A fitted model's guesses for known or invented materials (not first-principles results):

Formula & Space group & Case & Theory & Remark & Result \\
\hline
TlPdF6 & R-3 & - & ML-r2SCAN with spin–orbit coupling & - & r2SCAN gap with SOC 0.94 eV \\
SnSrTe$_{3}$ & C2/m, no. 12 & - & ML-r2SCAN+rVV10 shifted to the HSE06 gap & - & estimated blueshift of the absorption onset from the bandgap 0.285 eV \\
Hf$_{6}$InSn & P4/mmm, no. 123 & - & ML-r2SCAN & probably metallic, and in good metals electrons carry most of the heat & minimum phonon thermal conductivity 0.589 W m-1 K-1 \\
AlBaPZn$_{2}$ & P4/mmm, no. 123 & - & ML-r2SCAN & - & ρ × λ (best axis) 28.9 ×10⁻¹⁶ Ω m² \\
Rb$_{2}$S$_{2}$O$_{3}$·H$_{2}$O & C2/m, no. 12 & - & ML-r2SCAN & - & volume 17.0 Å^3/atom \\
Au$_{3}$CuNi$_{4}$Zr & F$\bar{4}$3m, no. 216 & - & ML-r2SCAN & - & figure of merit ρ$_{0λ}$ 15.6 ×10⁻¹⁶ Ω m² \\
P42/mnm ZnF2(100) on Pnma LaInO3(001) & - & - & ML-r2SCAN+rVV10 & - & interface dipole barrier 1.74 eV \\
MoCoP2 & P63/mmc & - & ML-r2SCAN & - & R$_{min}$ at the reflectivity dip 43.7 % \\
Y2MnNb4Re4Mo & R3m & - & ML-r2SCAN & - & largest local moment 3.34 Bohr magnetons \\
Cu$_{16}$HfMo$_{7}$O$_{32}$ & P1, no. 1 & - & ML-r2SCAN & - & μ$_{0M}$ 0.013 T \\
CO$_{6}$SnSr$_{2}$ & P$\bar{1}$, no. 2 & - & ML-r2SCAN shifted to the HSE06 gap & - & photovoltaic efficiency limit of a 0.5 μm film from direct optical transitions 0.0 % \\
Ag$_{2}$O$_{12}$Te$_{4}$W & C2/c, no. 15 & - & ML-r2SCAN with spin–orbit coupling & - & VB spin splitting 0.00 meV \\
NbON & C2/m & - & ML-r2SCAN shifted to the HSE06 gap & - & Abbe number V$_{d}$ 10.7 \\
B$_{2}$BaO$_{6}$Zr & R$\bar{3}$c, no. 167 & - & ML-HSE06 & - & below-gap reflectance 0.076 \\
BaCuSn$_{2}$Sr & Cmme, no. 67 & - & ML-r2SCAN & - & wavelength of the dip in reflectivity 462 nm \\
MgSe & Pmmn & - & ML-r2SCAN+rVV10 shifted to the HSE06 gap & - & photon energy at which the direct absorption coefficient reaches 1 μm⁻¹ 3.76 eV \\
Sr2CrVO7 & Cm & - & ML-r2SCAN+U & - & separation between the lowest conduction band and the next one of the same spin 0.12 eV \\
Ce2PtZn & P21/m & - & ML-r2SCAN & - & absorptive part of the interband relative permittivity at 0.5 eV 80 \\
B$_{5}$InSc$_{3}$ & P6$_{3}$/mcm, no. 193 & - & ML-r2SCAN & - & worst-axis ρ$_{0λ}$ 24.0 ×10⁻¹⁶ Ω m² \\
Ir$_{5}$Na$_{2}$Si$_{5}$Th$_{2}$ & I4mm, no. 107 & - & ML-r2SCAN+rVV10 & - & absorptive part of the interband relative permittivity at 0.5 eV 28.2 \\
Cu$_{2}$O$_{5}$SiV & C2/m, no. 12 & temp. 300 K & ML-r2SCAN+U & - & lattice thermal diffusivity 1.36 mm²/s \\
MgGaVTe4 & P4122 & - & ML-r2SCAN+U & - & vibrational free energy F$_{vib}$ at T = 298 K -41 meV atom⁻¹ \\
Ca2GeS4 & Pnma & - & ML-r2SCAN+rVV10 and r2SCAN & - & average LO phonon energy 39.3 meV \\
AlBr$_{4}$K & Pnma, no. 62 & - & ML-r2SCAN+rVV10 & - & m$_{h}$* (∥ c) 7.3 mₑ \\
Ni$_{2}$RhSi$_{6}$ & Immm, no. 71 & - & ML-r2SCAN & - & abs. cross section per particle volume (small sphere in water, 400–700 nm) 11.6 μm²/μm³ \\
AlMgNO & Pca2$_{1}$, no. 29 & - & ML-r2SCAN & - & effective e$_{33}$ along the optimum direction 1.64 C m⁻² \\
Mg$_{4}$S$_{5}$Sr & C2/m, no. 12 & - & ML-r2SCAN & - & polaronic binding energy of a conduction electron 87 meV \\
RbSc(CN2)2 & Pbcn & - & ML-r2SCAN & - & spacing of the two lowest CBs 0.00 eV \\
La7In & Fm-3m & - & ML-r2SCAN & - & reflectivity at 650 nm 73.1 % \\
BiH$_{5}$Sn$_{4}$ & I4/m, no. 87 & - & ML-r2SCAN+rVV10 & - & perceptual lightness L* 82.3 \\
BaCd$_{2}$Cl$_{10}$Ho$_{2}$Se & C2/c, no. 15 & - & ML-r2SCAN & - & highest zone-centre LO frequency 296 cm⁻¹ \\
NiGeSe2 & P-1 & - & ML-r2SCAN & - & ρ × λ (best axis) 91 ×10⁻¹⁶ Ω m² \\